# ML estimates for real and hypothetical materials (not calculations)

* Ca₂GeTiO₆ (Fm-3m), (110)-oriented surface, from the bulk band edges: ML-HSE06 valence band maximum below the vacuum level 7.88 eV
* F-43m NbFeSb(110) on F-43m GaP(111)B, fit 2: ML-r²SCAN+rVV10 with HSE06 band edges hole barrier from the film into the substrate 0.25 eV